Calculated results with some random noise added

approximate HSE06 hybrid DFT run on zinc-blende ZnS [F-43m, cubic], Ti hopping between interstitial positions, charge state +1, unpaired electrons: 3 (remark: If the spin changes on the way, to 1 unpaired electrons, the barrier in r2SCAN could be as low as 1.22 eV; If the spin changes on the way, to 1 unpaired electrons, the barrier in HSE06 could be as low as 1.34 eV) finished: migration barrier (in all three dimensions) = 1.35 eV